ML estimates for known or invented materials (not first-principles results).

| crystal | symmetry | theory | shear modulus μ [GPa] |
|---|---|---|---|
| BaPaO3 | Pm-3m | ML-r2SCAN | 56 |
| La6Fe5Ni7PdPb2 | I-4m2 | ML-r2SCAN | 26.9 |
| ScIr3H2 | P6/mmm | ML-r2SCAN | 103 |
| W2Si3O12 | P1 | ML-r2SCAN | 43.3 |
| Ta3YMn4Si4 | P4mm | ML-r2SCAN | 95 |
| Zn2WB6 | P6/mmm | ML-r2SCAN | 116 |
| HgMoO4 (mercuric molybdate) | I41/a | ML-r2SCAN+U | 24.3 |
| Sr2PdAl | R3m | ML-r2SCAN | 6.5 |